Estimated by a model fitted to DFT

α-quartz SiO2 (space group P3221), first-neighbour pair formed by interstitial O and a single F interstitial
functional: ML-HSE06
remark: shallow levels aren't counted
transition level above valence band (+1/0): 0.61 eV

tetragonal SrTiO3 (space group I4/mcm), Ba_Ti-Re_Ti complex
functional: ML-predicted HSE06
remark: shallow levels aren't counted
+3/+1 thermodynamic level (from VBM): 1.18 eV

ZnTe (space group F-43m), Fe on Zn's site next to P on Te's site
functional: ML-estimated HSE06
remark: shallow levels aren't counted
transition level above valence band (0/-1): 0.49 eV

hafnon (HfSiO4), In_Si-Ti_Si pair
functional: ML-estimated HSE06
binding energy, neutral complex from neutral partners: 0.16 eV

silicon, 1NN complex of a vacancy left by a missing Si atom with one Ni atom in an interstitial position
functional: surrogate HSE06
energy released by the reaction v_Si(-2) + Ni_i(0) → v_Si–Ni_i(-2): 1.5 eV

bixbyite In2O3, Zn atom occupying an In site beside a S_O substitution
functional: ML-HSE06
remark: shallow levels aren't counted
charge transition level (+5/+3) below the conduction band minimum: 1.41 eV

bixbyite Y2O3, interstitial Be beside B replacing an Y atom
functional: surrogate HSE06
binding energy (positive if they attract) (Fermi level at the conduction band's bottom): 1.7 eV

alpha-Al2O3 (space group R-3c), Se occupying one O site and the Cr interstitial on neighbouring sites
functional: ML-predicted HSE06
fixed-charge binding energy for Se_O(+1) + Cr_i(+3) → Se_O–Cr_i(+4): -0.53 eV

wurtzite ZnO, interstitial Li paired with the P-on-Zn substitution at nearest-neighbour distance
functional: ML-predicted HSE06
binding energy (positive if they attract) (P_Zn(+1) + Li_i(+1) → P_Zn–Li_i(+2)): -0.33 eV

CuAu-I ordered InGaAs2 (space group P-4m2), complex of Al substituting for In and a missing As atom, an ordered alloy
functional: estimated HSE06
defect-pair binding energy for Al_In(0) + v_As(+1) → Al_In–v_As(+1): -0.13 eV

4H-SiC, P on the C sublattice and the Si vacancy on neighbouring sites
functional: ML-estimated HSE06
remark: shallow levels aren't counted
(0/-1) level measured from the valence band maximum: 1.74 eV

w-AlN, Cr_i defect with the W_Al substitutional defect as its nearest neighbour
functional: estimated HSE06
binding energy of the complex formed via W_Al(+3) + Cr_i(+2) → W_Al–Cr_i(+5): -2.45 eV

hexagonal GaN, tellurium at a nitrogen site next to a fluorine interstitial
functional: ML-HSE06
pair binding energy (Te_N(+1) + F_i(0) → Te_N–F_i(+1)): 1.02 eV

monoclinic ZrO2 (space group P21/c), one S atom in place of a host O atom as a nearest neighbour of the Li interstitial
functional: ML-estimated HSE06
charge-neutral pair binding energy: 0.27 eV

InGaZnO4 (space group P2/m), one Sr atom in place of a host Zn atom paired with interstitial Na at nearest-neighbour distance, an ordered alloy
functional: ML-predicted HSE06
binding energy (positive if they attract) (Sr_Zn(0) + Na_i(+1) → Sr_Zn–Na_i(+1)): 0.12 eV

wurtzite BeO, P on O's site next to interstitial C
functional: surrogate HSE06
energy gain upon P_O(0) + C_i(+1) → P_O–C_i(+1): 4.12 eV